Neural-network predictions for possibly hypothetical materials:

At the ML-r²SCAN+rVV10 level, rhombohedral MoS₂(0001) on a columbite CaNb₂O₆(100) substrate shows a minimum atom–atom distance between film and substrate of 3.03 Å. At the ML-r2SCAN level, ZrPdAuIn (F4̄3m) shows an ε″ (interband, 1.25 eV) of 24.5. According to ML-r2SCAN, ZrTa₂Cu₂NiPd₁₁ (I4/mmm) has an ε″ (interband, 0.5 eV) of 37.3. At the ML-r2SCAN level, Rh₂P (P4/nmm) shows a DOS at the Fermi level of 0.418 per eV per atom. According to ML-r2SCAN, Ca12Mn2Al4Zn9Fe (R-3m) has a max. plasma freq. of 2.32 eV. At the ML-r2SCAN level, the (110) facet of AgYTiO₄ (Cc) shows an energy of filled surface states above the top of the valence band of 0.191 eV. According to ML-r2SCAN, the (10-12) surface of AgIrSnO6 (P-31c) has a mean tensile surface stress (τ11 + τ22)/2 of 0.31 N/m. According to ML-r²SCAN+rVV10, ordered YSb₀.₅As₀.₅ (R3̄m) has a cohesion energy calculated with SO coupling of 5.20 eV per atom. According to ML-r2SCAN, La₂HfGe₂ (P3̄1m) has a T_vis of a 10 nm film of 25.7 %. At the ML-r²SCAN+rVV10 level, P42/mnm MgH2(100) on P63mc AlN(11-20), fit 2 shows an interface dipole of 0.21 eV. At the ML-r²SCAN shifted to the HSE06 gap + spin-orbit coupling level, Ca2BaCl6 (R-3m) shows a double refraction at long wavelengths of 0.0261. According to ML-LDA, Ti₄CuMn₃ (Pmm2) has a density of 6.82 g/cm3.